Approximate values: calculated results with some random noise added.

Based on approximate DFT-r2SCAN, the substitutional impurity energy on the silicon site in the bulk region of Si0.75Ge0.25, referenced to the principal interface site for N_Ge or N_Si at the Si0.75Ge0.25/Si(001) interface (1.69×10¹⁴ cm⁻²) (remark: another sort of site lies lower; the alloy is an ordered stand-in; a nearly equal site gives another shift) is estimated at 0.0 eV.
Approximate DFT-HSE06 puts the association energy for Fermi energy at the valence band edge (energy cost of separating the pair) for the Ge_Al–V_N center in Al1 N1 at -2.0 eV.
The value we adopt for the approximate r2SCAN+rVV10 with HSE06 band edges valence band offset ΔE_v (positive if lower in the top layer) of HfS2 on MoSTe (remark: unreliable, as it has next to no gap; this method failed a lab check: barrier for holes) is about 1.6 eV.
Going by approximate DFT-HSE06, the (1+/0) CTL below the CBM for the Be_C defect in diamond (C) should be 5.48 eV.
The approximate r2SCAN+rVV10 with HSE06 band edges number for the conduction band offset ΔE_c (positive if lower in the substrate) of a stannite Cu2CdSnTe4(001)/SiC(100) (F-43m) junction is about 0.4 eV.
Density functional theory with approximate DFT-r2SCAN puts the lowest energy found at a separation of 3.95 Å relative to the nearest-neighbor pair (charge state -1) for the C_O–F_O center in Hf1 O4 Zr1 (Pc, chemically ordered alloy) at about 0.17 eV.
Approximate r2SCAN+rVV10 puts the W_sep for P-3m1 NiTe2(0001) on P-1 HfZrO4(101) [baddeleyite (-101)] (remark: this method failed a lab check: work of separation) at about 1.0 J/m^2.
Here the valence band offset ΔE_v (positive if lower in the substrate) for a TiO2(112) (I4_1/amd)/cubic AlAs(110) junction is given by approximate r2SCAN+rVV10 with HSE06 band edges as about -2.89 eV.
Note on Ti_i diffusion in Al1 N1 (2+ charge state, unpaired electrons: 2) (remark: r2SCAN's barrier changed by +0.32 eV from the smaller supercell to the larger, so it may not be converged in the cell's size; The lowest form's or the saddle's largest moves, in the smaller cell and then in HSE06, add up to over 0.8 Å, so HSE06's value is less sure): E_m in the (0 0 1) plane with approximate DFT-HSE06 is 2.2 eV.
The approximate DFT-r2SCAN data give the upper bound on the migration barrier in the (1 0 0) plane for In migration by the interstitial mechanism in Al2O3 (C2/m, θ-phase, charge +1) as about 2.78 eV.
Based on approximate DFT-r2SCAN, the association energy for Zn_Ga (q = -1) + V_O (q = +2) ⇌ (Zn_Ga-V_O) (q = +1) (energy cost of separating the pair) for Zn on Ga's site next to a vacancy of O in InGaZnO4 (P2/m, an ordered alloy) is estimated at 1.0 eV.
The value we adopt for the approximate DFT-HSE06 dopant energy in bulk AlAs relative to bulk GaAs of tellurium occupying the arsenic site at the boundary between the AlAs layer and the underlying GaAs(001) (1.56×10¹⁴ cm⁻²) is about -0.1 eV.
The approximate DFT-HSE06 number for the association energy for neutral defects (energy cost of separating the pair) of the N_O–Zr_In center in bixbyite In2O3 (Ia-3) is about 1.0 eV.
Result for P migration by the vacancy mechanism in GaN (P63mc, wurtzite, on N's site, paired with a vacancy of N, charge +1), approximate DFT-HSE06 level, migration energy (E_m) for three-dimensional transport: 4.31 eV.
In the approximate DFT-HSE06 description of the Al_Hf–Ga_Hf center in Hf1 O4 Zr1 (Pc, chemically ordered alloy), the association energy for Fermi energy at mid-gap (energy cost of separating the pair) is 0.57 eV.
Within the approximate DFT-HSE06 approximation, the association energy for Fermi energy at mid-gap (energy cost of separating the pair) for the Hf_Ga–V_Ga center in beta-Ga2O3 (C2/m) (remark: Hf_Ga–v_Ga can rearrange into a lower defect; the host may rearrange around v_Ga(-2); v_Ga can rearrange into a lower defect) takes the value 1.39 eV.
Turning to B substituting for Ge in atomic layer 1 (site 6, coordinated by 1 Ti, 1 Ge and 2 Si) in wide sample 6 of the interface between Si0.5Ge0.5 and amorphous Ti0.50(Si,Ge)0.50, the approximate r2SCAN (VASP, relaxed) ΔΦ_Bn amounts to about 0.08 eV.
The E_seg (bulk → site) that approximate r2SCAN (VASP, relaxed) assigns to S for Si in plane 4 (site 8, with 4 Si as neighbours) at a contact of amorphous Ti0.50Si0.50 on Si, wide sample 7 is about -0.7 eV.
